{"formula": "La9GaSi4Ni8", "sg": "P3", "xc": "ML-r2SCAN meta-GGA", "room-temperature resistivity [micro-ohm cm]": 212}
{"formula": "TaNbMo2C2O2", "sg": "P3m1", "xc": "ML-r2SCAN meta-GGA", "room-temperature resistivity [micro-ohm cm]": 55}
{"formula": "NiIrAu", "sg": "Pnnm", "xc": "ML-r2SCAN meta-GGA", "room-temperature resistivity [micro-ohm cm]": 15.0}
{"formula": "FeAl2Ge", "sg": "I4/mmm", "xc": "ML-r2SCAN meta-GGA", "room-temperature resistivity [micro-ohm cm]": 39.3}
{"formula": "SrPtSb", "sg": "P-6m2", "xc": "ML-PBEsol with spin–orbit coupling", "room-temperature resistivity [micro-ohm cm]": 28.9}
{"formula": "Zn2HfSi", "sg": "Pnma", "xc": "ML-r2SCAN meta-GGA", "room-temperature resistivity [micro-ohm cm]": 30.5}
{"formula": "Sn2Ge3As5", "sg": "Pnma", "xc": "ML-r2SCAN meta-GGA", "room-temperature resistivity [micro-ohm cm]": 42.6}
{"formula": "Sc15Te4As6S2", "sg": "P3m1", "xc": "ML-r2SCAN meta-GGA", "room-temperature resistivity [micro-ohm cm]": 81}
{"formula": "Ce2Zn3Ge6", "sg": "Cmcm", "xc": "ML-r2SCAN meta-GGA", "room-temperature resistivity [micro-ohm cm]": 77}
{"formula": "Tb5GeSe5", "sg": "C2/m", "xc": "ML-r2SCAN meta-GGA", "room-temperature resistivity [micro-ohm cm]": 31.3}
{"formula": "Ga8Fe7CoB8", "sg": "C2/m", "xc": "ML-r2SCAN meta-GGA", "room-temperature resistivity [micro-ohm cm]": 66}
{"formula": "MnCuGa2", "sg": "P4/mmm", "xc": "ML-DFT (PBEsol)", "room-temperature resistivity [micro-ohm cm]": 11.7}
{"formula": "MgTa2Rh3", "sg": "P4/mmm", "xc": "ML-r2SCAN meta-GGA", "room-temperature resistivity [micro-ohm cm]": 22.8}
{"formula": "Ti3Mg2", "sg": "P4/mbm", "xc": "ML-PBEsol with spin–orbit coupling", "room-temperature resistivity [micro-ohm cm]": 88}
{"formula": "BiMoO4", "sg": "Pnna", "xc": "ML-PBEsol with spin–orbit coupling", "room-temperature resistivity [micro-ohm cm]": 60}
{"formula": "Ce3Sc4Al19Co5Pt", "sg": "Pm", "xc": "ML-DFT (PBEsol)", "room-temperature resistivity [micro-ohm cm]": 77}
{"formula": "ScAuAl", "sg": "R3m", "xc": "ML-PBEsol with spin–orbit coupling", "room-temperature resistivity [micro-ohm cm]": 43.1}
{"formula": "ZrCo3Si2Pt4Rh5", "sg": "P4/mmm", "xc": "ML-r2SCAN meta-GGA", "room-temperature resistivity [micro-ohm cm]": 24.2}
{"formula": "Ta4SiNiP5", "sg": "P4/mcc", "xc": "ML-r2SCAN meta-GGA", "room-temperature resistivity [micro-ohm cm]": 45.4}
{"formula": "Ca2Ga3Ni8Ge6Sb3", "sg": "R-3m", "xc": "ML-r2SCAN meta-GGA", "room-temperature resistivity [micro-ohm cm]": 24.6}
{"formula": "Ni8Ge2B3", "sg": "Pmmn", "xc": "ML-DFT (PBEsol)", "room-temperature resistivity [micro-ohm cm]": 26.0}
{"formula": "Sc3SnN", "sg": "Pm-3m", "xc": "ML-r2SCAN meta-GGA", "room-temperature resistivity [micro-ohm cm]": 30.1}
{"formula": "Ba16Ca3Al18", "sg": "R-3", "xc": "ML-PBEsol with spin–orbit coupling", "room-temperature resistivity [micro-ohm cm]": 197}
{"formula": "Fe3Pd", "sg": "Fm-3m", "xc": "ML-DFT (PBEsol)", "room-temperature resistivity [micro-ohm cm]": 4.34}